* Ta$_{0.68}$Sr$_{0.32}$O$_{2.02}$ glass: an ML model of a learned potential ρ 6.09 g/cc
* rhombohedral Si$_2$S$_3$ in R$\bar{3}$, (01$\bar{1}$2) facet: ML-r²SCAN surface energy σ 0.15 J/m²
* monoclinic Ni$_8$Mn$_{13}$Ti$_{11}$MgGe$_6$ in C2: ML-r²SCAN+rVV10 G-modulus 86 GPa
* monoclinic PtHg$_5$Cu$_2$Ac$_2$Ca$_2$ in C2/c: ML-r²SCAN Drude plasma frequency 3.20 eV
* Tm4GaTeN2 in Pmmn, no. 59: ML-r²SCAN G-modulus 62 GPa
* amorphous SiO2/HfO2 with an oxide layer of 75% Sm and 25% W: ML-r²SCAN (remark: a learned potential made the glass; this method failed a lab check; the HfO2 is largely crystalline) V$_t$ shift -0.359 V
* Al$_x$Ga$_{1-x}$N (x = 0.375)/In$_{0.3125}$Al$_{0.5}$Ga$_{0.1875}$N heterojunction, (10$\bar{1}$0) orientation, at the in-plane lattice constant of GaN: ML-HSE06 + spin-orbit coupling (remark: this method failed a lab check) conduction band offset of the second layer with respect to the first layer -0.70 eV
* tetragonal Pb$_2$HF$_{10}$As in P$\bar{4}$2$_1$c, (101) facet, from the bulk band edges: ML-r²SCAN+rVV10 VBM depth below vacuum 8.20 eV
* trigonal NiPb$_2$I$_6$ in P$\bar{3}$1m: ML-r²SCAN+U+rVV10 enthalpy of formation -0.55 eV atom⁻¹
* monoclinic ScAgCaS$_3$ in P2$_1$/m: ML-r²SCAN and r²SCAN+rVV10 static k value 19.0
* SrMgSiO4 in Pnma, (001) surface: ML-r²SCAN surface energy σ 1.06 J/m²
* rhombohedral LiNbCo$_2$O$_6$ in R$\bar{3}$: ML-r²SCANh (remark: without LO-TO splitting) highest-frequency Γ mode without LO–TO splitting 780 cm^-1
* NbN(100)–1L PdSe$_2$ interface: ML-r²SCAN+rVV10 unrelaxed W$_{sep}$ 2.61 J/m²
* orthorhombic TaMgO$_3$ in Cmcm: ML-HSE06 with spin-orbit coupling where it matters, over all directions CBM effective mass 0.84 m_0
* tetragonal LaTiN$_2$ in P4/mmm, (110) facet: ML-r²SCAN surface energy σ 0.75 J/m²
* InGaP$_2$(001) contacted by Pd$_2$B: ML-r²SCAN interfacial energy 0.47 J/m²